Surrogate-model predictions

## film of AgMg(110) on zinc aluminate (001) (spinel type)
ML-r2SCAN+rVV10 results
remark: this method failed a lab check: a work of adhesion's change between two substrates
work of interfacial separation per unit area: 1.35 J/m²

## Pm-3m TiTc(110) on P-3m1 Sb2Te(0001)
ML-r2SCAN+rVV10 results
interface separation energy: 1.79 J/m²

## SrPd₂(110)/magnesium(0001)
ML-r2SCAN+rVV10 results
interface separation energy: 2.3 J/m²

## Co₂Al₉(101)/rubidium telluride (111)
ML-r2SCAN+rVV10 results
remark: this method failed a lab check: work of separation
interface separation energy: 0.65 J/m²

## niobium(110)/copper(II) sulfide (0001)
ML-r2SCAN+rVV10 results
interface separation energy: 4.22 J/m²

## Fm-3m Ir(110) on P21/c Ba2Bi2O5(100)
ML-r2SCAN+rVV10 results
remark: this method failed a lab check: work of separation
interface separation energy: 1.76 J/m²

## C2/c Li3TaO4(001) on Fd-3m MgAl2O4(100)
ML-r2SCAN+rVV10 results
interface separation energy: 1.6 J/m²

## molybdenum diselenide (0001)/barium germanate (001)
ML-r2SCAN+rVV10 results
interface separation energy: 0.36 J/m²

## Fm-3m Al(100) on I-42d ZnGeAs2(100)
ML-r2SCAN+rVV10 results
remark: this method failed a lab check: work of separation
interface separation energy: 1.29 J/m²

## scandium monosulfide (100)/GST(0001)
ML-r2SCAN+rVV10 results
remark: this method failed a lab check: work of separation
interface separation energy: 0.72 J/m²

## Ta₄N₅(001)/cadmium metaarsenate (101̄2)
ML-r2SCAN+rVV10 results
remark: this method failed a lab check: work of separation
interface separation energy: 2.37 J/m²

## copper(100)/Y₃Ge₅(010)
ML-r2SCAN+rVV10 results
interface separation energy: 2.2 J/m²

## film of sodium(110) on nickel monosilicide (111) (MnP type)
ML-r2SCAN+rVV10 results
remark: this method has passed no lab check, and failed one on pairs that react
work of interfacial separation per unit area: 1.46 J/m²

## film of copper(001) on titanium disilicide (010) (C54 structure)
ML-r2SCAN+rVV10 results
remark: this method has passed no lab check, and failed one on pairs that react
work of interfacial separation per unit area: 3.31 J/m²

## Cr₃C(011)/sodium(100)
ML-r2SCAN+rVV10 results
interface separation energy: 1.57 J/m²

## barium zincate (011̄2)/indium nitride (112̄0)
ML-r2SCAN+rVV10 results
interface separation energy: 1.47 J/m²